Estimates for ideal, clean interfaces

At the ML-r²SCAN+rVV10 level, a hexagonal LaZn5 (10-10)/tetragonal Gd2BiO2 (001) stack shows a work of interfacial separation of 2.28 J/m².
According to ML-r²SCAN+rVV10, a hexagonal LaZn5 (0001)/hexagonal lithium peroxide (0001) stack (remark: this method failed a lab check: work of separation) has a work of interfacial separation of 1.6 J/m².
At the ML-r²SCAN+rVV10 level, Pm-3m Sr3BiN(100) on Pca21 ZrO2(100) shows a work of interfacial separation of 1.74 J/m².
At the ML-r²SCAN+rVV10 level, a cubic ruthenium monosilicide (100)/rhombohedral zinc carbonate (10-14) stack shows a work of interfacial separation of 0.66 J/m².
According to ML-r²SCAN+rVV10, Pnma Ni2Ge(100) on P6/mmm YSi2(11-20) has a work of interfacial separation of 2.87 J/m².
According to ML-r²SCAN+rVV10, a cubic cadmium telluride (111)B/rhombohedral RbHoO2 (0001) stack has a work of interfacial separation of 0.44 J/m².
According to ML-r²SCAN+rVV10, a trigonal dititanium oxide (10-10)/rhombohedral thallium bismuth telluride (10-14) stack (remark: this method failed a lab check: work of separation) has a work of interfacial separation of 2.61 J/m².
According to ML-r²SCAN+rVV10, zirconium (0001) deposited on B-terminated aluminium diboride-type titanium diboride (0001) (remark: this method has passed no lab check, and failed one on pairs that react) has a work of separation (WoS) of 7.43 J/m².
At the ML-r²SCAN+rVV10 level, a monoclinic hafnium oxide (10-1)/orthorhombic barium bromide (100) stack shows a work of interfacial separation of 0.79 J/m².
At the ML-r²SCAN+rVV10 level, a cubic aluminum arsenide (100)/tetragonal CZTS (001) stack shows a work of interfacial separation of 1.96 J/m².
At the ML-r²SCAN+rVV10 level, Pnma SrNbO3(100) on F-43m YNiSb(110) (remark: this method failed a lab check: work of separation) shows a work of interfacial separation of 1.7 J/m².
At the ML-r²SCAN+rVV10 level, a tetragonal chromium dioxide (110)/trigonal platinum ditelluride (0001) stack shows a work of interfacial separation of 0.72 J/m².